Formula & Theory & Remark & Estimated optical band gap (Tauc) [eV] \\
\hline
glassy Si$_{0.2}$As$_{0.55}$Te$_{0.25}$ & ML-r2SCAN with HSE06's shift & a learned potential made the glass; this method failed a lab check & 0.92 \\
glassy Al$_{0.36}$Si$_{0.24}$Se$_{0.4}$ & ML-r2SCAN with HSE06's shift & a learned potential made the glass; this method failed a lab check & 1.99 \\
amorphous Hf55Al33Ba12 oxide & ML-r2SCAN with HSE06's shift & a learned potential made the glass; this method failed a lab check & 5.66 \\
glassy Hf$_{0.43}$Si$_{0.34}$Y$_{0.18}$La$_{0.05}$O$_{1.885}$ & ML-r2SCAN with HSE06's shift & a learned potential made the glass; this method failed a lab check & 5.90 \\
glassy Hf$_{0.8}$Sc$_{0.15}$Y$_{0.05}$O$_{1.9}$ & ML-r2SCAN with HSE06's shift & a learned potential made the glass; this method failed a lab check & 5.48 \\
glassy Si$_{0.46}$Ca$_{0.44}$Mg$_{0.1}$O$_{1.46}$ & ML-r2SCAN with HSE06's shift & a learned potential made the glass; this method failed a lab check & 6.18 \\
amorphous Al51Y33Hf16 oxide & ML-r2SCAN with HSE06's shift & a learned potential made the glass; this method failed a lab check & 5.80 \\
amorphous As22Te26S39Se13 & ML-r2SCAN with HSE06's shift & a learned potential made the glass; this method failed a lab check & 1.10 \\
glassy Ge$_{0.26}$P$_{0.28}$Se$_{0.46}$ & ML-r2SCAN with HSE06's shift & a learned potential made the glass; this method failed a lab check & 1.26 \\
glassy Ta$_{0.47}$Hf$_{0.46}$Si$_{0.07}$O$_{2.235}$ & ML-r2SCAN with HSE06's shift & a learned potential made the glass; this method failed a lab check & 4.88 \\
glassy Te$_{0.5}$Ga$_{0.24}$Bi$_{0.2}$Al$_{0.06}$O$_{1.75}$ & ML-r2SCAN with HSE06's shift & a learned potential made the glass; this method failed a lab check & 3.72 \\
glassy Sn$_{0.24}$Ge$_{0.23}$Te$_{0.43}$Se$_{0.1}$ & ML-r2SCAN with HSE06's shift & a learned potential made the glass; this method failed a lab check & 0.46 \\
amorphous Al52Hf41Ni7 oxide & ML-r2SCAN with HSE06's shift & a learned potential made the glass; this method failed a lab check & 5.13 \\
glassy Ge$_{0.1}$As$_{0.28}$Se$_{0.62}$ & ML-r2SCAN with HSE06's shift & a learned potential made the glass; this method failed a lab check & 1.67 \\
glassy Te$_{0.49}$Nb$_{0.35}$Ta$_{0.16}$O$_{2.255}$ & ML-r2SCAN with HSE06's shift & a learned potential made the glass; this method failed a lab check & 3.74 \\
glassy Si$_{0.56}$Mg$_{0.44}$O$_{1.56}$ & ML-r2SCAN with HSE06's shift & a learned potential made the glass; this method failed a lab check & 5.98 \\